Crystal, Symmetry, Case, Functional, Remark, Result
CaY2HfSe6, Fdd2, interstitial silver, "an ML model of the study of a defect (r²SCAN+rVV10, against HSE06's band edges)", further charges may be stable, "E_form (mid-gap Fermi level, growth conditions favoring the defect) 0.10 eV"
Ca2SiO4, P21/c, "Ba on Si's site, in the growth that favours it most", ML-r²SCAN with HSE06 band edges, further charges may be stable, defect formation energy at mid-gap 3.91 eV
Ga4SnSb2Te, I-42m, interstitial H, "an ML model of the study of a defect (r²SCAN+rVV10, against HSE06's band edges)", further charges may be stable, "E_form (mid-gap Fermi level, growth conditions favoring the defect) 1.76 eV"
MgGa2Se2S2, R-3m, "N on Se's site, in the growth that favours it most", ML-r²SCAN+rVV10 with HSE06 band edges, further charges may be stable, defect formation energy at mid-gap 2.06 eV
Zn2Si2SbBi3, P63, "interstitial hydrogen, at the defect's most favorable μ limit", ML-r²SCAN with HSE06 band edges, further charges may be stable, defect formation energy at mid-gap 1.26 eV
Sr4La3YSb4Te4, R3m, "antisite tellurium on the antimony sublattice, at the defect's most favorable μ limit", ML-r²SCAN+rVV10 with HSE06 band edges, further charges may be stable, defect formation energy at mid-gap -0.31 eV
ZnSnSbAs, Cc, "indium-on-tin substitution, at the defect's most favorable μ limit", ML-r²SCAN+rVV10 with HSE06 band edges, further charges may be stable, defect formation energy at mid-gap 0.12 eV
Ge8Se7S, P-1, "interstitial H, in the growth that favours it most", ML-r²SCAN+rVV10 with HSE06 band edges, further charges may be stable, defect formation energy at mid-gap 1.57 eV
Ba2Mg3F10, C2/m, "interstitial hydrogen, at the defect's most favorable μ limit", ML-r²SCAN with HSE06 band edges, further charges may be stable, defect formation energy at mid-gap 1.28 eV
Sr2AlTaO6, I4/m, "lithium-on-strontium substitution, at the defect's most favorable μ limit", ML-r²SCAN with HSE06 band edges, further charges may be stable, defect formation energy at mid-gap 0.55 eV
K2MnRh2S6, C2/m, "Eu on K's site, in the growth that favours it most", ML-r²SCAN with HSE06 band edges, further charges may be stable, defect formation energy at mid-gap 0.28 eV
ZnIn4P4S, R3m, carbon-on-indium substitution, "an ML model of the study of a defect (r²SCAN+rVV10, against HSE06's band edges)", further charges may be stable, "E_form (mid-gap Fermi level, growth conditions favoring the defect) 2.53 eV"
ZrGeO4, I41/amd, "germanium vacancy defect, at the defect's most favorable μ limit", ML-r²SCAN with HSE06 band edges, further charges may be stable, defect formation energy at mid-gap 5.21 eV
Sr2CaMn6Sn3S12, Fdd2, "Sr vacancy, in the growth that favours it most", ML-r²SCAN with HSE06 band edges, further charges may be stable, defect formation energy at mid-gap 0.29 eV
CuSi2N3, Cc, "tantalum-on-copper substitution, at the defect's most favorable μ limit", ML-r²SCAN with HSE06 band edges, further charges may be stable, defect formation energy at mid-gap 5.63 eV
YScSe3, C2/m, "interstitial phosphorus, at the defect's most favorable μ limit", ML-r²SCAN+rVV10 with HSE06 band edges, further charges may be stable, defect formation energy at mid-gap 2.05 eV
PbS, Pnma, oxygen-on-sulfur substitution, "an ML model of the study of a defect (r²SCAN+rVV10, against HSE06's band edges)", further charges may be stable, "E_form (mid-gap Fermi level, growth conditions favoring the defect) 0.70 eV"
MgAl2ZnIn2O8, I4/mcm, "oxygen vacancy defect, at the defect's most favorable μ limit", ML-r²SCAN with HSE06 band edges, further charges may be stable, defect formation energy at mid-gap 0.77 eV
Nb2O5, C2/m, "hafnium-on-niobium substitution, at the defect's most favorable μ limit", ML-r²SCAN with HSE06 band edges, further charges may be stable, defect formation energy at mid-gap 0.36 eV
Mn4GeS8, F222, "germanium vacancy defect, at the defect's most favorable μ limit", ML-r²SCAN+rVV10 with HSE06 band edges, further charges may be stable, defect formation energy at mid-gap 1.62 eV
MoOS, P-6m2, "sulfur vacancy defect, at the defect's most favorable μ limit", ML-r²SCAN+rVV10 with HSE06 band edges, further charges may be stable, defect formation energy at mid-gap 1.77 eV
Zn3TeS2, Cc, copper-on-zinc substitution, "an ML model of the study of a defect (r²SCAN, against HSE06's band edges)", further charges may be stable, "E_form (mid-gap Fermi level, growth conditions favoring the defect) 0.11 eV"
Li5ScTa2O9, P4mm, "lithium self-interstitial, at the defect's most favorable μ limit", ML-r²SCAN with HSE06 band edges, further charges may be stable, defect formation energy at mid-gap -1.01 eV
AuVO4, Cc, "gold vacancy defect, at the defect's most favorable μ limit", ML-r²SCAN with HSE06 band edges, further charges may be stable, defect formation energy at mid-gap 3.40 eV